Estimates, from a fitted model

ML-estimated total thermal conductivity [W m⁻¹ K⁻¹]
VBa₂AsO₆ 1.61
Cs₃Sb₂As 0.53
CdAl₀.₄In₁.₆Se₄ 1.41
AgGa₂AsSe₂ (I4̄m2) 1.45
Ca2YbBi2 1.64
C₀.₂O₀.₈ 3.13
Ti1.7Nb0.3In5 12.1
Mg₀.₄₉Ni₀.₅₁Te 2.45
CsGeTe₃ 0.59
Y₂Ge₅Zn₂ 16.6
Sr₂Sb₂HF₁₃ 0.83
AgTlCl0.1I1.9 0.196
Ga₅Yb₃O₁₂ 5.9
CuAgP 6.9
ZrAg₂TeO₆ (R3) 1.95
LiK₂I₃ 0.94
BiLiCs₂Br₆ (Fm3̄m) 0.272
La2S2Te 1.89
Gd₂.₉₉Pb₀.₀₁Fe₅O₁₂ 4.58
Rb2P2S6 1.23
Gd2CdGe2 9.7
Pb₀.₈₈Sn₀.₁₂S 0.95
La1.04Nd0.96Zr2O7 (Fd-3m) 1.56
GaAgMg₂Te₄ 1.38